Machine-learning estimates, not calculations

Q: What does ML-predicted HSE06 give for a Lu atom occupying a Hf lattice site adjacent to a Fe atom occupying a Hf lattice site in baddeleyite-type hafnia?
A: The binding energy of the complex (neutral pair from neutral constituents, isolated defects minus complex) is 0.68 eV.